Estimated by a model fitted to DFT

{"compound": "o-hafnium oxide", "space_group": "Pca2_1", "system": "substitutional Sr on the Hf site next to substitutional W on the Hf site", "method": "ML-HSE06", "remark": "shallow levels aren't counted", "transition level ε(8-/6-) measured from the VBM [eV]": 5.96}
{"compound": "θ-alumina", "system": "diffusion of interstitial Lu, charge state +3", "method": "ML-predicted HSE06", "migration barrier [eV]": 1.54}
{"compound": "anatase titanium dioxide", "system": "diffusion of interstitial As, charge state +3", "method": "surrogate HSE06", "migration barrier [eV]": 1.42}
{"compound": "C-type yttrium oxide", "system": "substitutional C on the O site next to F in an interstitial position", "method": "ML-predicted HSE06", "binding energy of the complex for neutral defects (isolated defects minus complex) [eV]": 3.55}
{"compound": "rock-salt titanium carbide", "system": "diffusion of C-site K via C vacancies", "method": "surrogate r2SCAN", "migration barrier [eV]": 4.66}
{"compound": "GaSb", "space_group": "F-43m", "system": "W migration by the vacancy mechanism, zinc-blende, on Ga's site, paired with a vacancy of Ga, charge +2", "method": "ML-r2SCAN", "migration barrier [eV]": 1.87}
{"compound": "CdTe", "space_group": "F-43m", "system": "Be migration by the interstitial mechanism, zinc-blende, charge 0", "method": "surrogate r2SCAN", "migration barrier [eV]": 0.64}
{"compound": "alpha-quartz germanium dioxide", "system": "substitutional Ti on the Ge site next to Li in an interstitial position", "method": "surrogate HSE06", "remark": "shallow levels aren't counted", "transition level ε(-/+) measured from the VBM [eV]": 4.82}